Values estimated by a neural network for real and hypothetical materials:

Mg5V4O15 (space group P-3c1), neutral missing vanadium atom (Va_V), V-rich | ML-DFT-r2SCAN | unrelaxed defect formation energy 17.2 eV
RaRuO4 (space group Pnma), neutral missing O atom (v_O), O-rich | ML-DFT-r2SCAN | unrelaxed defect formation energy 2.83 eV
AlTa7N8 (space group Fm-3m), neutral N vacancy, N-rich | ML-DFT-r2SCAN | unrelaxed defect formation energy 0.92 eV
Be2GaN (space group P63/mmc), neutral missing Ga atom (v_Ga), Ga-rich | ML-DFT-r2SCAN | unrelaxed defect formation energy 1.12 eV
Te6PdAl3 (space group P21/m), neutral missing Al atom (v_Al), Al-rich | ML-DFT-r2SCAN | unrelaxed defect formation energy 2.30 eV
Rh3O (space group R32), neutral missing Rh atom (v_Rh), Rh-rich | ML-DFT-r2SCAN | unrelaxed defect formation energy 1.03 eV
MoAuP (space group Pnma), neutral missing Au atom (v_Au), Au-rich | ML-DFT-r2SCAN | unrelaxed defect formation energy 0.57 eV
Hf2ON2 (space group I4/mmm), neutral missing O atom (v_O), O-rich | ML-DFT-r2SCAN | unrelaxed defect formation energy 6.8 eV
YTa3O9 (space group P-1), neutral missing O atom (v_O), O-rich | ML-DFT-r2SCAN | unrelaxed defect formation energy 6.3 eV
Rb2Ba(CO3)2 (space group R-3m), neutral missing Ba atom (v_Ba), Ba-rich | ML-DFT-r2SCAN | unrelaxed defect formation energy 10.3 eV
LaPdAu (space group Pnma), neutral missing Pd atom (v_Pd), Pd-rich | ML-DFT-r2SCAN | unrelaxed defect formation energy 1.45 eV
Co2NiAl (space group Fm-3m), neutral Al vacancy, Al-rich | ML-DFT-r2SCAN | unrelaxed defect formation energy 3.59 eV
disilver tungstate (Ag2WO4) (space group Fd-3m), neutral missing W atom (v_W), W-rich | ML-DFT-r2SCAN | unrelaxed defect formation energy 16.1 eV
SrMg3Zn (space group P21/m), neutral Mg vacancy, Mg-rich | ML-DFT-r2SCAN | unrelaxed defect formation energy 0.88 eV
CaZr4O9 (space group C2), neutral missing O atom (v_O), O-rich | ML-DFT-r2SCAN | unrelaxed defect formation energy 6.5 eV
Sr20Ga5Ir7O44 (space group Pm), neutral Sr vacancy, Sr-rich | ML-DFT-r2SCAN | unrelaxed defect formation energy 8.0 eV
In7AlSb8 (space group F-43m), neutral missing In atom (v_In), In-rich | ML-r2SCAN+rVV10 | unrelaxed defect formation energy 3.13 eV
In4RhAl (space group F-43m), neutral Al vacancy, Al-rich | ML-DFT-r2SCAN | unrelaxed defect formation energy 1.02 eV
gallium monosulfide (GaS) (space group P-6m2), neutral missing Ga atom (v_Ga), Ga-rich | ML-r2SCAN+rVV10 | unrelaxed defect formation energy 4.56 eV
Mg2SnSiN4 (space group I-42m), neutral missing Mg atom (v_Mg), Mg-rich | ML-DFT-r2SCAN | unrelaxed defect formation energy 7.0 eV
CoCr7Br12 (space group R-3), neutral Cr vacancy, Cr-rich | ML-r2SCAN+rVV10 | unrelaxed defect formation energy 1.06 eV
NbPd3 (space group Pm-3m), neutral missing Nb atom (v_Nb), Nb-rich | ML-DFT-r2SCAN | unrelaxed defect formation energy 0.74 eV
FeAl4 (space group Cm), neutral missing Al atom (v_Al), Al-rich | ML-DFT-r2SCAN | unrelaxed defect formation energy 1.56 eV
LiMgVO4 (space group Pnma), neutral missing Li atom (Va_Li), Li-rich | ML-DFT-r2SCAN | unrelaxed defect formation energy 6.4 eV
Mg4O9 (space group R-3), neutral missing O atom (v_O), O-rich | ML-r2SCAN+rVV10 | unrelaxed defect formation energy 1.35 eV
Ca6Y13Au4 (space group Im-3m), neutral missing Au atom (v_Au), Au-rich | ML-DFT-r2SCAN | unrelaxed defect formation energy 2.97 eV
Zr4SnN4 (space group I4/m), neutral missing N atom (v_N), N-rich | ML-DFT-r2SCAN | unrelaxed defect formation energy 3.73 eV
Li2GeS3 (space group Cmc21), neutral Li vacancy, Li-rich | ML-DFT-r2SCAN | unrelaxed defect formation energy 4.37 eV
LaAuSe2 (space group P21/c), neutral Au vacancy, Au-rich | ML-DFT-r2SCAN | unrelaxed defect formation energy 0.91 eV
K(ICl5)2(HCl2) (space group I4/mcm), neutral missing K atom (v_K), K-rich | ML-DFT-r2SCAN | unrelaxed defect formation energy 5.7 eV
Zn4Y6O12Se (space group I-43m), neutral Y vacancy, Y-rich | ML-DFT-r2SCAN | unrelaxed defect formation energy 14.9 eV
Ni3GaO (space group R3m), neutral missing Ga atom (v_Ga), Ga-rich | ML-DFT-r2SCAN | unrelaxed defect formation energy 1.98 eV